Machine-learning estimates, not calculations

According to ML-predicted r2SCAN+rVV10, Rh (110) (Fm-3m) with a MgPd (100) (Pm-3m) overlayer has an ideal work of separation of 3.43 J m-2.
According to ML-predicted r2SCAN+rVV10, F-43m ZnS(100) on I4/mmm Ba4Sb2O(001) has an ideal work of separation of 1.56 J m-2.
At the ML-predicted r2SCAN+rVV10 level, MgF2 (110) (P4_2/mnm) with a Ta5B6 (010) (Cmmm) overlayer (remark: this method failed a lab check: work of separation) shows an ideal work of separation of 0.89 J m-2.
According to ML-predicted r2SCAN+rVV10, Rh2P (110) (Fm-3m) with a Cu3Sn (100) (Pmmn) overlayer has an ideal work of separation of 2.81 J m-2.